Ag8Mg16Ga7BiTe32(101) (I-42m, No. 121); ML-r2SCAN meta-GGA; E_surf: 0.3 J m-2
sodium tantalum selenide Na3TaSe4 (Pna21, No. 33); ML-r2SCAN+rVV10; shear modulus: 8 GPa
scandium gallium oxide Sc3Ga5O12 (Ia-3d, No. 230), H in an interstitial position (H_i); an ML model of the study of a defect (r2SCAN, against HSE06's band edges) (remark: further charges may be stable); ΔE_f of the defect at midgap under optimal growth conditions for its formation: 0.8 eV
lanthanum terbium scandium sulfide La3Tb9Sc4S24 (Ia-3, No. 206); ML-r2SCANh; static dielectric constant κ: 15
hexagonal SrCuAs (10-12) with a hexagonal Li3P (10-10) overlayer, coincidence cell 3; ML-r2SCAN+rVV10 with HSE06 band edges; VBO (Li3P relative to SrCuAs): -1.2 eV
InAs (001) with a ScNiSi overlayer; ML-r2SCAN meta-GGA; interfacial energy per unit area (γ_int): 0.3 J m-2
Li2GaBS4 (I-4), (110) surface; ML-r2SCAN+rVV10; E_surf: 0.7 J m-2
monolayer MoSe2 on Bi(0001); ML-r2SCAN+rVV10; ideal work of separation (unrelaxed): 0.3 J m-2
a-Si13.3Zr12.9Mg10.7O63.1; ML-r2SCAN with HSE06's shift (remark: a learned potential made the glass; this method failed a lab check); predicted optical band gap (Tauc): 5.6 eV
Mg12UBe3Sn3N16 (P-42m, No. 111), N monovacancy (VN); ML-DD-RSH-CAM (remark: further charges may be stable); ε(1+/0) − E_v: 2.6 eV
O-terminated diamond (110) with a Ni3Si overlayer; ML-r2SCAN meta-GGA; interfacial energy per unit area (γ_int): 0.6 J m-2
CuZn (110)/CaMoO4 (001) stack; ML-r2SCAN+rVV10 (remark: this method failed a lab check); W_sep: 0.5 J m-2
Ba0.5Sr0.5Sn0.25Ti0.75O3/KNbO3 on SrTiO3(001); an ML model of a dielectric-dependent hybrid + spin-orbit coupling (remark: this method failed a lab check); CBO (KNbO3 relative to Ba0.5Sr0.5Sn0.25Ti0.75O3): -0.7 eV
Hg0.625Cd0.375Te/Hg0.625Zn0.375Te on CdTe(110); ML-HSE06 + spin-orbit coupling (remark: this method failed a lab check); CBO (Hg0.625Zn0.375Te relative to Hg0.625Cd0.375Te): 0.0 eV
Zr3Nb on amorphous Al2O3 with 4.5 O/nm² between them; ML-r2SCAN meta-GGA (remark: a learned potential made the glass); work of separation W_sep without relaxation: 2.9 J m-2
SrMgB2O5 (P21/c, No. 14), substitutional Si on the B site (SiB), at the chemical potential limit most favorable to the defect; ML-r2SCAN with HSE06 band edges (remark: further charges may be stable); formation energy (E_F = E_g/2): 1.0 eV